Read every value below as a machine-learned estimate of what the stated method would give, not as a calculation or measurement. Some random noise has been added.

When an interstitial Pd atom at the junction of GdSi and SiGe(110) (remark: an idealized interface) is treated with estimated r²SCAN, the bulk-to-interface transfer energy (dopant energy at the best interface site minus that in the semiconductor) is -3.52 eV.
For the interface segregation energy of a single Cu interstitial at the plane of contact between IrSn2 (relaxed from COD 9009019) and Si(110) (remark: an idealized interface), estimated r²SCAN yields -1.7 eV.
Within estimated r²SCAN, the segregation energy per atom (most stable interface position minus a position inside the semiconductor) for interstitial Pd at an interface site in the V3B2/Si(001) stack (remark: an idealized interface) comes to -1.9 eV.
In estimated r²SCAN, the segregation energy (best interface site versus semiconductor bulk, negative values favour pile-up) associated with the V5Si3/SiGe(110) interface with interstitial B (remark: an idealized interface) is -3.67 eV.
Going by estimated r²SCAN, the segregation energy (final minus initial energy as the dopant leaves the semiconductor interior for the best interface site) for a substitutional Be atom at the interface of Ge(110) with an overlayer of CaGe (remark: an idealized interface) should be about -0.8 eV.
When Te at a site normally held by Si at the interface of IrO2 on Si(110) (remark: an idealized interface) is treated with estimated r²SCAN, the minimum segregation energy (interface minus semiconductor interior, at the most favourable site) is -3.93 eV.
If estimated r²SCAN is used for the Na_i defect at the interface that SiGe(001) forms with Pd (remark: an idealized interface), the resulting best-site segregation energy (interface minus semiconductor interior) is -2.04 eV.
Density functional theory with estimated r²SCAN puts the interfacial segregation energy for Nb at an interstitial site at the plane of contact between Sc and Si(001) (remark: an idealized interface) at -2.0 eV.
Using estimated r²SCAN, we find that the dopant segregation energy for the Pd_i defect at the buried interface of La5Si3-covered Si(001) (remark: an idealized interface) is -2.1 eV.
The estimated r²SCAN functional places the interfacial segregation energy (energy at the preferred interface site, taking the semiconductor interior as zero) for substitutional P on the Si site located at the Si(001)/Sn (white tin) boundary (remark: an idealized interface) at -1.10 eV.
The predicted segregation energy (dopant energy at the best interface site minus that inside the semiconductor) for Ca on SiGe(001) with substitutional S at the interface (remark: an idealized interface), using estimated r²SCAN, is -2.95 eV.
With estimated r²SCAN, the segregation energy (best interface site versus semiconductor bulk, negative values favour pile-up) for the Fe interstitial at the Ge(111) face beneath a layer of Ni2Si (remark: an idealized interface) is -2.53 eV.
